Surrogate-model predictions

Formula & Symmetry & System & Theory & Remark & Result \\
\hline
hexagonal La2O3 & P-3m1 & Sn on La's site next to a vacancy of O & ML-predicted HSE06 hybrid DFT & - & E$_b$ for neutral defects (energy cost of separating the pair) 1.87 eV \\
wurtzite GaN & P63mc & F on N's site next to W on Ga's site & estimated HSE06 hybrid DFT & shallow levels aren't counted & (+4/+5) thermodynamic transition level above the valence band edge 0.34 eV \\